Br2F4Na4P4Sr5 (space group P4/nmm); ML-r²SCAN+rVV10; shear modulus 26.1 GPa